Machine-learned estimates follow: all values approximate what the named method would give, and none is a calculation or measurement. Some random noise has been added.

With exchange and correlation described by ML-r²SCAN, the relaxed separation work (lower of the values for leaving the impurity on the film or on the substrate) for the Co(0001)/VB(111) boundary decorated with 1/3 ML of hydrogen (remark: not checked against measurements) is 4.3 J m-2.
ML-r²SCAN+rVV10 predicts the relaxed separation work for the Ru(0001)/LaAlO3(10-14) boundary decorated with 0.45 ML of hydrogen (remark: this method failed a lab check: a work of adhesion's change between two substrates) to be 1.36 J m-2.
As for the TiN(001)/ε-TaN-structured TaN(10-11) junction incorporating 7.2e14 atoms/cm² of hydrogen (remark: not checked against measurements), the relaxed work of separation (impurity left on the energetically preferred surface) with ML-r²SCAN comes out at 0.7 J m-2.
The relaxed work of separation (cost per unit area of detaching the film, with the impurity on the more favourable face) obtained with ML-r²SCAN for Ir(111) deposited over aluminum at a coverage of 0.56 ML on B-terminated VB2(0001) (remark: not checked against measurements) is 2.96 J m-2.
For an overlayer of Al(111) on C49-structured TiSi2(010) with 13.6 atoms/nm² of boron at the buried interface (remark: not checked against measurements), the relaxed work of separation (cost per unit area of detaching the film, with the impurity on the more favourable face) expected from ML-r²SCAN is 2.0 J m-2.
Going by ML-r²SCAN, the relaxed work of separation for the TiAl(101)-on-TaN-terminated Ta2N(11-21) interface carrying 13.7 magnesium atoms per square nanometre (remark: not checked against measurements) should be 1.7 J m-2.
What does ML-r²SCAN give for the work of separation of the interface between TiN(001) and corundum-structured Al2O3(0001) containing 3.1e14 manganese atoms per square centimetre (remark: not checked against measurements)? about 1.2 J m-2.
In the case of an overlayer of Mo(110) on LaAlO3(10-14) with 7.4 carbon atoms per square nanometre at the buried interface (remark: not checked against measurements), the work of separation after relaxation from ML-r²SCAN is about 1.0 J m-2.
The short answer is that the ML-r²SCAN+rVV10 impurity-modified work of separation for Mg(0001) bonded to B-terminated ScB2(11-21) with hydrogen at an areal density of 8.0 nm^-2 in between (remark: this method has passed no lab check, and failed one on pairs that react) is 1.5 J m-2.
